Learned estimates of DFT results (not calculations).

[ML-r2SCAN] CsLiF₂ (C2/c, No. 15): high-frequency dielectric constant ε_∞ = 2.18
[ML-r2SCAN with HSE06's shift] glassy Ti₀.₈Hf₀.₁₁Lu₀.₀₉O₁.₉₅₅ (remark: a learned potential made the glass; this method failed a lab check): estimated Tauc band gap = 4.09 eV
[ML-r2SCAN] Ta₅W₄Co (P4/mmm, No. 123): formation energy from the elements = -0.08 eV atom⁻¹
[ML-r2SCAN+rVV10] LaPSe (Pnma, No. 62): effective hole mass = 0.91 m₀
[ML-PBE0] In₂HfO₅ (Pnma, No. 62): high-frequency dielectric constant ε_∞ = 4.38
[ML-r2SCANh] Cr₂SiO₄ (Fddd, No. 70): estimated energy band gap = 3.43 eV
[ML-PBEsol] W₃CuC₂ (P6₃/mmc, No. 194): bulk modulus B = 314 GPa
[ML-r2SCAN] Sc₈Si₁₁As₅ (120) (Pmm2, No. 25): surface energy per unit area = 1.07 J/m2